Compound & Space group & System & Method & Remark & Ionization energy [eV] \\
\hline
monoclinic La₂MnNiO₆ (112) surface & - & - & ML-r2SCAN+U & - & 5.92 \\
BaF₂ (112) surface & Pnma, #62 & - & ML-r2SCAN & - & 7.68 \\
InCd₂NaSe₄ (10-11) surface & R32, #155 & - & ML-r2SCAN+rVV10 & - & 5.44 \\
SrBa₂F₆ (112) surface & Cmce, #64 & - & ML-r2SCAN+rVV10 & - & 7.65 \\
TbBi2O4Br & P4/mmm & (101) surface & ML-r2SCAN & 4f levels left out & 5.76 \\
CHKN₄O (011) surface & P2₁/c, #14 & - & ML-r2SCAN+rVV10 & - & 5.50 \\
PbBaF₄ (113) surface & P4/mmm, #123 & - & ML-r2SCAN & - & 6.48 \\
BiLiCs₂ (001) surface & Cmcm, #63 & - & ML-r2SCAN+rVV10 & - & 1.97 \\
KAlC₂N₄ (100) surface & P-4n2, #118 & - & ML-r2SCAN & - & 4.96 \\
Te₃H₁₁C₄N₁₂ (20-1) surface & P-1, #2 & - & ML-r2SCAN+rVV10 & - & 5.20 \\
Mg₂Ca₂P₂O (001) surface & I4/mmm, #139 & - & ML-r2SCAN & - & 3.22 \\
ScMgZrN3 & C2/m & (11-1) surface & ML-r2SCAN & - & 4.11 \\
Sn4GePI & Fdd2 & (010) surface & ML-r2SCAN & - & 4.65 \\
Mg₂BaP₂ (11-20) surface & P-3m1, #164 & - & ML-r2SCAN & - & 4.01 \\
Li2PtO3 & Cm & (010) surface & ML-r2SCAN & - & 5.11 \\
ScTeS₄H (10-1) surface & P1, #1 & - & ML-r2SCAN & - & 5.86 \\